Machine-learning estimates, not calculations

crystal & theory & remark & work of separation [J/m²] \\
\hline
monoclinic Zn2V2O7(110)/tetragonal MgF2(100) & ML-r2SCAN+rVV10 & - & 0.76 \\
oP10-CrB4(001)/Cu3Au-type NbIr3(111) & ML-r2SCAN+rVV10 & - & 4.8 \\
TiN(001)/β-gallia-structured Ga2O3(100) interface & ML-r2SCAN+rVV10 & this method failed a lab check: a work of adhesion's change between two substrates & 0.79 \\
trigonal TiTe2(0001)/α-W(100) & ML-r2SCAN+rVV10 & - & 2.24 \\
hexagonal La10Si8O3(10-10)/hexagonal Zr(0001) & ML-r2SCAN+rVV10 & - & 2.55 \\
tetragonal Pt2Si(101)/cubic YZn(100) & ML-r2SCAN+rVV10 & - & 3.84 \\
orthorhombic Ag2SO4(011)/rhombohedral KLaTe2(10-14) & ML-r2SCAN+rVV10 & - & 0.99 \\
orthorhombic InS(010)/monoclinic Sb2AsS2(20-1) & ML-r2SCAN+rVV10 & - & 0.32 \\
P6/mmm TaB2(10-11) on R-3m PtCoO2(11-20) & ML-r2SCAN+rVV10 & - & 2.41 \\
orthorhombic Ir2Si(100)/trigonal Sm2O2S(01-11) & ML-r2SCAN+rVV10 & this method failed a lab check: work of separation & 1.93 \\
cubic YP(100)/cubic AlP(100) & ML-r2SCAN+rVV10 & this method failed a lab check: work of separation & 1.39 \\
I-42m V3S(100) on I4/mmm NbPd3(101) & ML-r2SCAN+rVV10 & - & 4.27 \\
orthorhombic Ru4Si3(010)/413 MAX phase AlTi4N3(0001) & ML-r2SCAN+rVV10 & - & 5.3 \\
fcc Cu(111)/hexagonal Co(10-11) & ML-r2SCAN+rVV10 & - & 4 \\
Fm-3m Pt(100) on P-3m1 Ti2O(10-10) & ML-r2SCAN+rVV10 & - & 6.53 \\
tetragonal Mn2Au(001)/rhombohedral ZnSnF6(11-20) & ML-r2SCAN+rVV10 & this method failed a lab check: work of separation & 1.6 \\